# ML estimates for possibly hypothetical materials

[ML-r2SCAN+rVV10 on a learned potential's paths] Bi2Te3 (bismuth telluride) (space group R-3m), V_Te migration, ion charge: -2, path: the easiest: diffusion barrier = 1.2 eV
[ML-HSE06 on a learned potential's paths] MgBe2Se3 (space group Cmc21), Be migration by the vacancy mechanism, charge: 1, path: the easiest: diffusion barrier = 1.1 eV
[ML-r2SCAN+rVV10 on a learned potential's paths] CaCuScTe2Se (space group Cmcm), Cu migration by the vacancy mechanism, charge: 1, path: the easiest: diffusion barrier = 0.8 eV
[ML-HSE06 on a learned potential's paths] AgH3C5O3Cr (space group P-1), V_Ag migration, ion charge: 1, path: the easiest: diffusion barrier = 0.8 eV
[ML-HSE06 on a learned potential's paths] KZrSnO6 (potassium zirconium tin oxide) (space group Pbca), diffusion of interstitial O, path: the easiest: diffusion barrier = 1.3 eV
[ML-r2SCAN on a learned potential's paths] TiIn23Al8P32 (titanium indium aluminum phosphide) (space group P-42m), V_Al migration, ion charge: 2, path: the easiest: diffusion barrier = 2.4 eV
[ML-HSE06 on a learned potential's paths] CaSn5O11 (calcium tin oxide) (space group Cmcm), V_O migration, ion charge: -2, path: the easiest: diffusion barrier = 1.0 eV
[ML-r2SCAN on a learned potential's paths] VP4 (vanadium phosphide) (space group C2/c), v_P migration, path: the easiest: diffusion barrier = 0.6 eV
[ML-HSE06 on a learned potential's paths] Sr2CeO4 (strontium cerium oxide) (space group Pbam), V_Sr migration, ion charge: 2, path: the easiest: diffusion barrier = 0.9 eV
[ML-HSE06 on a learned potential's paths] HoCuTeS (space group P3m1), V_Cu migration, ion charge: 1, path: the easiest: diffusion barrier = 0.7 eV
[ML-HSE06 on a learned potential's paths] MgCd3Se4 (magnesium cadmium selenide) (space group P-43m), diffusion of interstitial Mg, ion charge: 2, path: the easiest: diffusion barrier = 0.9 eV
[ML-r2SCAN on a learned potential's paths] Nb4C3N (space group Pm-3m), N migration by the vacancy mechanism, path: the easiest: diffusion barrier = 3.5 eV
[ML-r2SCAN on a learned potential's paths] MgSc2O4 (space group Pnma), O migration by the vacancy mechanism, charge: -2, path: the easiest: diffusion barrier = 0.5 eV
[ML-r2SCAN on a learned potential's paths] Ni, diffusion of interstitial Ni, path: the easiest: diffusion barrier = 0.1 eV
[ML-r2SCAN+rVV10 on a learned potential's paths] Zn8Te7Se (space group F-43m), diffusion of interstitial Zn, ion charge: 2, path: the easiest: diffusion barrier = 0.5 eV
[ML-r2SCAN on a learned potential's paths] Ra2GeO4 (space group Pnma), Ra migration by the vacancy mechanism, charge: 2, path: the easiest: diffusion barrier = 1.4 eV
[ML-r2SCAN on a learned potential's paths] Sr2HfO4 (strontium hafnium oxide) (space group Pbam), V_Sr migration, ion charge: 2, path: the easiest: diffusion barrier = 0.7 eV
[ML-r2SCAN on a learned potential's paths] Th3Al2 intermetallic (space group P4132), diffusion of interstitial Th, path: the easiest: diffusion barrier = 0.3 eV
[ML-r2SCAN on a learned potential's paths] ScNbC (space group Pmmn), C migration by the vacancy mechanism, path: the easiest: diffusion barrier = 2.7 eV
[ML-r2SCAN on a learned potential's paths] Ta5Ge (tantalum germanide) (space group I-4), diffusion of interstitial Ge, path: the easiest: diffusion barrier = 0.8 eV
[ML-r2SCAN on a learned potential's paths] BaHfC3O9 (space group P-6c2), V_Ba migration, ion charge: 2, path: the easiest: diffusion barrier = 1.5 eV
[ML-r2SCAN on a learned potential's paths] Cs3Sb3As2S11 (space group P-1), Sb migration by the interstitial mechanism, charge: 2, path: the easiest: diffusion barrier = 0.6 eV
[ML-r2SCAN on a learned potential's paths] Rb3Ac2AuS4 (rubidium actinium gold sulfide) (space group R-3m), V_Rb migration, ion charge: 1, path: the easiest: diffusion barrier = 0.6 eV
[ML-r2SCAN+rVV10 on a learned potential's paths] Sr2CrOsO6 (space group C2/m), Cr migration by the vacancy mechanism, charge: 2, path: the easiest: diffusion barrier = 3.3 eV
[ML-HSE06 on a learned potential's paths] SrZn3Te4 (strontium zinc telluride) (space group P-43m), diffusion of interstitial Te, path: the easiest: diffusion barrier = 0.3 eV
[ML-r2SCAN on a learned potential's paths] Bi2SiO5 (space group C2/c), O migration by the interstitial mechanism, path: the easiest: diffusion barrier = 1.0 eV
[ML-r2SCAN on a learned potential's paths] CuPdRhS4 (copper palladium rhodium sulfide) (space group Imma), diffusion of interstitial Cu, ion charge: 1, path: the easiest: diffusion barrier = 0.3 eV
[ML-r2SCAN on a learned potential's paths] Lu3Ga14Fe3B9C3 (space group Pmc21), diffusion of interstitial Lu, path: the easiest: diffusion barrier = 1.6 eV
[ML-HSE06 on a learned potential's paths] Li2BaSiO4 (space group P63cm), V_O migration, ion charge: -2, path: the easiest: diffusion barrier = 0.5 eV
[ML-HSE06 on a learned potential's paths] KLi12Sb2MoAs3 (space group P-1), V_K migration, ion charge: 2, path: the easiest: diffusion barrier = 0.6 eV
[ML-r2SCAN on a learned potential's paths] ThSnGe (thorium tin germanide) (space group Cmcm), V_Th migration, path: the easiest: diffusion barrier = 2.0 eV
[ML-r2SCAN on a learned potential's paths] Ag3Li4Al intermetallic (space group P-42m), diffusion of interstitial Li, path: the easiest: diffusion barrier = 0.1 eV